Estimates for ideal, clean interfaces

formula, theory, remark, W_sep [J/m^2]
P63/mmc Sr(10-11)/Fd-3m LaRh2(110), ML-r²SCAN+rVV10, -, 2.15
Im-3m Na(100)/I4/mmm Pt2Si(112), ML-r²SCAN+rVV10, -, 1.95
Pnma SrNbO3(010) on Pm-3n Nb3Ge(100), ML-r²SCAN+rVV10, -, 2.7
Pnma BaCu2S2(100)/C2/m As2Te3(100), ML-r²SCAN+rVV10, -, 0.89
Ga(010)–fluorite-type CaF2(110) interface, ML-r²SCAN+rVV10, this method failed a lab check: a work of adhesion's change between two substrates, 0.38
Pm-3m CuAu3(111)/P-3m1 Sc2C(0001), ML-r²SCAN+rVV10, -, 3.48
Pnma YCuS2(100)/I4/mmm Ba3In2O6(001), ML-r²SCAN+rVV10, -, 0.64
Ga(010) on NbSi2(11−21) (C40 structure), ML-r²SCAN+rVV10, "this method has passed no lab check, and failed one on pairs that react", 2.29
Pm-3m AuZn(100)/Pnma BaCO3(001), ML-r²SCAN+rVV10, this method failed a lab check: work of separation, 0.44
Pm-3m Ni3Si(110) on I-42m Zr3GeO8(001), ML-r²SCAN+rVV10, this method failed a lab check: work of separation, 2.04
Fm-3m Ca(111) on Pmmn TaNi3(100), ML-r²SCAN+rVV10, -, 2.64
R-3c Ni3C(11-23) on Pm-3m HoTl(110), ML-r²SCAN+rVV10, -, 3.33